Approximate values from a learned model for materials that may not exist (not first-principles results)

ML-r2SCAN+rVV10 run on Sr4TePo3 (space group R-3m) finished: vibrational free energy (50 K) = 14.5 meV/atom
ML-r2SCAN+rVV10 run on Pb6Bi7AgCa4 (space group P4/nmm) finished: absorption of a small sphere in water (400 to 700 nm) = 13.7 μm²/μm³